Surrogate-model predictions

Crystal & Method & Remark & Work of separation [J m-2] \\
\hline
TaS$_2$(0001) on top of Ba$_2$ZnN$_2$(001) & ML-estimated r2SCAN+rVV10 & this method failed a lab check: work of separation & 1.2 \\
NbTe$_2$(20-1) on top of Ho(10-11) & ML-estimated r2SCAN+rVV10 & - & 1.87 \\
Pnma GeS(100) on P42/nmc HfO2(001) & ML-estimated r2SCAN+rVV10 & - & 0.36 \\
ZrSi(010) on top of ZrNi$_3$(10-10) & ML-estimated r2SCAN+rVV10 & - & 4.11 \\
SrTiO$_3$(110) on top of ErAuSn(110) & ML-estimated r2SCAN+rVV10 & - & 1.67 \\
Fm-3m NbC(100) on R-3m BaGeF6(01-12) & ML-estimated r2SCAN+rVV10 & this method failed a lab check: work of separation & 0.8 \\
Cu$_6$Sn$_5$(001) on top of Sc$_2$S$_3$(001) & ML-estimated r2SCAN+rVV10 & this method failed a lab check: work of separation & 0.85 \\
Pnma Ru2Si(010) on P63/mmc Ti2GaC(0001) & ML-estimated r2SCAN+rVV10 & - & 5.44 \\
P6/mmm LaGa2(0001) on P-3m1 Li2CeP2(0001) & ML-estimated r2SCAN+rVV10 & this method failed a lab check: work of separation & 2.04 \\
ZrSi(010) on top of BaNb$_4$O$_6$(001) & ML-estimated r2SCAN+rVV10 & - & 1.11 \\
Pm-3m YAg(111) on C2/c LaNbO4(010) & ML-estimated r2SCAN+rVV10 & this method failed a lab check: work of separation & 1.33 \\
Zr(0001) on top of PbO(100) & ML-estimated r2SCAN+rVV10 & this method failed a lab check: work of separation & 1.17 \\
Fm-3m GeTe(100) on P63/mmc BN(0001) & ML-estimated r2SCAN+rVV10 & - & 0.34 \\
NdTe(100) on top of CaCd$_2$Sb$_2$(10-11) & ML-estimated r2SCAN+rVV10 & this method failed a lab check: work of separation & 0.81 \\
Co(0001)/Nb-terminated aluminium diboride-structured NbB$_2$(0001) & ML-estimated r2SCAN+rVV10 & this method has passed no lab check, and failed one on pairs that react & 5.26 \\
Be(0001) on top of Nb$_6$C$_5$(11-1) & ML-estimated r2SCAN+rVV10 & - & 3.29 \\